Estimates, from a fitted model

Columns: ML-estimated volume per atom [Å³]; ML-estimated thermal conductivity [W/(m K)]; ML-estimated highest Raman-active frequency [wavenumbers]; ML-estimated elastic modulus [GPa]; ML-estimated enthalpy of formation [eV/at.]
Au4FeLi2C6Cl2, 17.17 2.23 1594 42 -0.01
La15Si19, 24.3 4.18 366 110 -0.78
Ga2NdCeO6, 12.18 3.08 711 190 -3.07
CdMn18S4Br3N6, 14.78 3.48 638 110 -0.60
Ti3SiH, 13.15 15.2 914 220 -0.59
Cs0.85Tl0.15GdTe2, 39.1 0.69 153 37 -1.52
LiV0.05As0.95H2O4, 11.11 2.38 2355 44 -1.54
Ba4LuO10B3, 14.95 1.72 1315 90 -3.21
ZnSrTe2O7, 13.48 1.95 787 110 -1.76
GaMn2NdSrO8, 11.39 2.23 734 190 -2.62
Nd0.1Al0.9WO4, 10.41 5.8 904 280 -2.70
LuP4HO12, 12.63 2.42 1717 70 -2.61
In2CaTe4, 33.5 0.75 201 33 -0.78
Ce6Al2Si3Ni3Co3, 18.84 1.91 392 100 -0.62
B10NiYb2, 9.32 14.7 1071 300 -0.51
Br9N2Tb5 (P21/c, No. 14), 27.1 0.99 440 44 -2.15
SrGeV2O8, 13.55 2.78 972 100 -2.50
SbPb2F7, 16.23 0.65 487 42 -2.37
AuZnRbS2, 25.0 0.94 358 35 -0.88
Nb4PbBa6O18, 14.66 1.23 843 150 -3.02
Pd2NaO3, 12.09 6.6 595 100 -0.93
NiFeZr2Si2, 14.99 5.2 397 240 -0.84
Ba2Fe2NiS2O2, 18.11 1.98 505 100 -1.69
Mg2ZnAs2, 20.5 2.38 282 80 -0.60